Compound; Method; Remark; Result
amorphous Ge28Si16S32Te24; ML-r²SCAN+D3; a learned potential made the glass; estimated gap without tail states 1.54 eV
amorphous Sb34S66; ML-r²SCAN+D3; a learned potential made the glass; estimated gap without tail states 1.55 eV
a-SiTaOxNy (Si:Ta = 84:16, O:N = 61:39); ML-hybrid DFT (HSE06); a learned potential made the glass; estimated gap with tail states 3.29 eV
a-Si₀.₁₅Sb₀.₀₇Te₀.₇₈; ML-r²SCAN+D3; a learned potential made the glass; estimated gap without tail states 1.05 eV
a-Al₀.₈₅Si₀.₁₅O₁.₅₇₅; ML-hybrid DFT (HSE06); a learned potential made the glass; estimated gap with tail states 5.35 eV
a-Ge₀.₃₄Te₀.₁₃S₀.₅₃; ML-r²SCAN+D3; a learned potential made the glass; estimated gap without tail states 1.74 eV
a-TaSiMgOxNy (Ta:Si:Mg = 63:31:6, O:N = 63:37); ML-hybrid DFT (HSE06); a learned potential made the glass; estimated gap with tail states 3.23 eV
amorphous Si66Ti34 oxide; ML-DFT (r2SCAN); a learned potential made the glass; estimated gap with tail states 3.44 eV
amorphous Si63La23Al14 oxide; ML-DFT (r2SCAN); a learned potential made the glass; estimated gap with tail states 4.45 eV
a-Sb₀.₄₈Te₀.₁₉Se₀.₃₃; ML-r²SCAN+D3; a learned potential made the glass; estimated gap without tail states 1.14 eV
amorphous Ti-doped GeO2 (14 cation % Ti); ML-DFT (r2SCAN); a learned potential made the glass; estimated gap with tail states 3.71 eV
a-Sb₀.₀₈Te₀.₀₄Se₀.₃₅S₀.₅₃; ML-hybrid DFT (HSE06); a learned potential made the glass; estimated gap without tail states 2.17 eV
amorphous As51Ti35Mg14 oxide; ML-hybrid DFT (HSE06); a learned potential made the glass; estimated gap with tail states 4.24 eV
a-Al₀.₈₉La₀.₁₁O₁.₅; ML-hybrid DFT (HSE06); a learned potential made the glass; estimated gap with tail states 5.29 eV
amorphous As67Ta33 oxide; ML-hybrid DFT (HSE06); a learned potential made the glass; estimated gap with tail states 4.50 eV
a-Ge₀.₁₇Si₀.₁₈Te₀.₂₇Se₀.₃₈; ML-r²SCAN+D3; a learned potential made the glass; estimated gap without tail states 1.46 eV
a-Ge₀.₁₁Si₀.₅₇S₀.₃₂; ML-hybrid DFT (HSE06); a learned potential made the glass; estimated gap without tail states 2.10 eV
amorphous Al63Sr25Si12 oxide; ML-hybrid DFT (HSE06); a learned potential made the glass; estimated gap with tail states 5.11 eV
amorphous Si57Y26Al17 oxide; ML-DFT (r2SCAN); a learned potential made the glass; estimated gap with tail states 4.68 eV
a-SiMgOxNy (Si:Mg = 67:33, O:N = 89:11); ML-DFT (r2SCAN); a learned potential made the glass; estimated gap with tail states 3.74 eV
amorphous Si72Al15Sc13 oxynitride with 30% N; ML-DFT (r2SCAN); a learned potential made the glass; estimated gap with tail states 3.22 eV
amorphous Si66Y25Ni9 oxide; ML-hybrid DFT (HSE06); a learned potential made the glass; estimated gap with tail states 5.46 eV
a-Ga₀.₀₉Si₀.₁₇Se₀.₇₄; ML-hybrid DFT (HSE06); a learned potential made the glass; estimated gap without tail states 2.32 eV
a-Si₀.₅₃Mg₀.₃₄Al₀.₁₃O₁.₅₉₅; ML-DFT (r2SCAN); a learned potential made the glass; estimated gap with tail states 4.32 eV